Estimated by a model fitted to DFT

[ML-HSE06] HfO2 (#29), pair made of a Be-for-Hf substitution and a H interstitial defect (Be_Hf–H_i) (remark: shallow levels aren't counted): charge-state transition level (-3/-1) referenced to the VBM = 4.69 eV